Surrogate-model predictions

1. YAg(111) (Pm-3m)/V2C(010) (Pbcn): ML-estimated r²SCAN+rVV10 W_sep 3.1 J/m2
2. TiGe2(001) (Fddd)/Hf2S(0001) (P6_3/mmc): ML-estimated r²SCAN+rVV10 W_sep 3.8 J/m2
3. Pnma SrRuO3(010) on Fm-3m ErSb(100): ML-estimated r²SCAN+rVV10 W_sep 3 J/m2
4. Pm-3m ZrRu(111) on Fm-3m Rb2O(111): ML-estimated r²SCAN+rVV10 (remark: this method failed a lab check: work of separation) W_sep 1.8 J/m2
5. TiSi2(001) (Fddd)/LaH2(111) (Fm-3m): ML-estimated r²SCAN+rVV10 W_sep 1.9 J/m2
6. SrMg2Bi2(0001) (P-3m1)/BiNbO4(010) (Pnna): ML-estimated r²SCAN+rVV10 W_sep 1 J/m2
7. Mg(0001) on diamond-type C(001): ML-estimated r²SCAN+rVV10 (remark: this method failed its lab check) W_sep 2.4 J/m2
8. SrCN2(11-20) (R-3m)/Si2N2O(100) (Cmc2_1): ML-estimated r²SCAN+rVV10 W_sep 1.9 J/m2
9. Fm-3m Ag(110) on Pm-3m Sr3BiN(110): ML-estimated r²SCAN+rVV10 (remark: this method failed a lab check: work of separation) W_sep 1.3 J/m2
10. Ir2P(110) (Fm-3m)/Bi2Te2Se(0001) (R-3m): ML-estimated r²SCAN+rVV10 (remark: this method failed a lab check: work of separation) W_sep 1.1 J/m2
11. P-3m1 PtTe2(0001) on P-1 Bi4O7(010): ML-estimated r²SCAN+rVV10 (remark: this method failed a lab check: work of separation) W_sep 0.3 J/m2
12. P63/mmc Hf(0001) on Fm-3m NiSi2(111): ML-estimated r²SCAN+rVV10 W_sep 3.7 J/m2
13. P63/mmc Zr(0001) on Pnma ZrGe(110): ML-estimated r²SCAN+rVV10 W_sep 3.1 J/m2
14. NiB(111) (Cmcm)/Cu3Ge(001) (Pmmn): ML-estimated r²SCAN+rVV10 W_sep 2.4 J/m2
15. Ba(110) on LaPO4(001) (monazite structure): ML-estimated r²SCAN+rVV10 (remark: this method failed a lab check: a work of adhesion's change between two substrates) W_sep 0.8 J/m2
16. RuAl(110) on KCl(110): ML-estimated r²SCAN+rVV10 (remark: this method failed a lab check: a work of adhesion's change between two substrates) W_sep 0.5 J/m2
17. HfMo2(100) (Fd-3m)/VNi3(001) (I4/mmm): ML-estimated r²SCAN+rVV10 W_sep 4.8 J/m2
18. P6/mmm YbSi2(11-20) on Pm-3m HoRh(111): ML-estimated r²SCAN+rVV10 W_sep 3.2 J/m2
19. TaB2(10-12) (P6/mmm)/LiH(100) (Fm-3m): ML-estimated r²SCAN+rVV10 (remark: this method failed a lab check: work of separation) W_sep 1.7 J/m2
20. Mo3Ge(100) (Pm-3n)/Ti2AlN(0001) (P6_3/mmc): ML-estimated r²SCAN+rVV10 W_sep 4.9 J/m2
21. MgAg(110) (Pm-3m)/RbCaF3(110) (Pm-3m): ML-estimated r²SCAN+rVV10 (remark: this method failed a lab check: work of separation) W_sep 0.7 J/m2
22. Fe(100) (Im-3m)/TbMg(110) (Pm-3m): ML-estimated r²SCAN+rVV10 W_sep 2.6 J/m2
23. CuGaSe2(101) (I-42d)/CuInS2(101) (I-42d): ML-estimated r²SCAN+rVV10 W_sep 1.1 J/m2
24. PbSe(110) (Fm-3m)/PbF4(001) (I4/mmm): ML-estimated r²SCAN+rVV10 W_sep 1.1 J/m2